Machine-learning estimates, not calculations

With ML-r2SCAN+rVV10, we obtain for I4/mmm MoSi2(001) on Pm-3m MgAg(100) a work of separation W_sep of 2.76 J m⁻².

With ML-r2SCAN+rVV10, we obtain for cubic TiRe(100) deposited on trigonal Tm₂O₂S(0001) (remark: this method failed a lab check: work of separation) a work of separation W_sep of 2.57 J m⁻².

With ML-r2SCAN+rVV10, we obtain for orthorhombic CuSbS₂(001) deposited on orthorhombic OsP₂(101) a work of separation W_sep of 1.23 J m⁻².

Calculations on orthorhombic CuSe₂(101) deposited on monoclinic Ga₂O₃(100) with ML-r2SCAN+rVV10 (remark: this method failed a lab check: work of separation) yield a work of separation W_sep of 0.3 J m⁻².

With ML-r2SCAN+rVV10, we obtain for monoclinic InNbO₄(110) deposited on rhombohedral Ca₂AsI(101̄4) a work of separation W_sep of 1.09 J m⁻².

Calculations on Im-3m Na(110) on Pm-3m BaSnO3(100) with ML-r2SCAN+rVV10 (remark: this method failed a lab check: work of separation) yield a work of separation W_sep of 1.84 J m⁻².

With ML-r2SCAN+rVV10, we obtain for Pnma LaInO3(110) on Pbcn MgNb2O6(100) a work of separation W_sep of 1.77 J m⁻².

Calculations on Fm-3m ThP(100) on Pm-3n V3Si(100) with ML-r2SCAN+rVV10 yield a work of separation W_sep of 2.35 J m⁻².

With ML-r2SCAN+rVV10, we obtain for cubic CuAu₃(111) deposited on tetragonal BaNb₄O₆(001) a work of separation W_sep of 1.22 J m⁻².

With ML-r2SCAN+rVV10, we obtain for tetragonal Ga₂Te₅(100) deposited on trigonal AgScSe₂(0001) a work of separation W_sep of 0.65 J m⁻².

With ML-r2SCAN+rVV10, we obtain for Mo(110) on BaO-ended BaSnO3(001) (cubic perovskite structure) (remark: this method failed a lab check: a work of adhesion's change between two substrates) a work of separation W_sep of 1.07 J m⁻².

With ML-r2SCAN+rVV10, we obtain for cubic TiW(100) [bcc (100)] deposited on cubic Cu(110) a work of separation W_sep of 3.8 J m⁻².

With ML-r2SCAN+rVV10, we obtain for TiSi₂(111) (Fddd) deposited on monoclinic Pt₃Si(110) a work of separation W_sep of 3.43 J m⁻².

With ML-r2SCAN+rVV10, we obtain for cubic Pd(111) deposited on rhombohedral RbLaS₂(101̄4) (remark: this method failed a lab check: work of separation) a work of separation W_sep of 1.42 J m⁻².

Calculations on tetragonal Y₂BiO₂(101) deposited on orthorhombic PtGe(011) with ML-r2SCAN+rVV10 yield a work of separation W_sep of 1.3 J m⁻².

Calculations on cubic Ir(111) deposited on cubic LaBi(100) with ML-r2SCAN+rVV10 yield a work of separation W_sep of 2.64 J m⁻².

Calculations on cubic ScNiBi(110) deposited on cubic Cu₃TaS₄(110) with ML-r2SCAN+rVV10 yield a work of separation W_sep of 1.23 J m⁻².

With ML-r2SCAN+rVV10, we obtain for cubic TmAu(100) deposited on trigonal PdTe₂(0001) a work of separation W_sep of 2.51 J m⁻².

Calculations on orthorhombic YSi(010) deposited on hexagonal BaAgP(101̄2) with ML-r2SCAN+rVV10 (remark: this method failed a lab check: work of separation) yield a work of separation W_sep of 1.41 J m⁻².

With ML-r2SCAN+rVV10, we obtain for Fd-3m HfMo2(110) on F-43m NbRuSb(110) (remark: this method failed a lab check: work of separation) a work of separation W_sep of 3.87 J m⁻².

Calculations on rhombohedral HgIn(101̄4) deposited on tetragonal CuMnAs(100) with ML-r2SCAN+rVV10 yield a work of separation W_sep of 1.63 J m⁻².

With ML-r2SCAN+rVV10, we obtain for the PbWO₄(101)/Ir(111) interface (remark: this method failed a lab check: a work of adhesion's change between two substrates) a work of separation W_sep of 0.79 J m⁻².

Calculations on rhombohedral PtCoO₂(0001) deposited on monoclinic Pt₃Si(110) with ML-r2SCAN+rVV10 yield a work of separation W_sep of 4.98 J m⁻².

With ML-r2SCAN+rVV10, we obtain for cubic LaS(100) deposited on cubic InP(100) (remark: this method failed a lab check: work of separation) a work of separation W_sep of 1.52 J m⁻².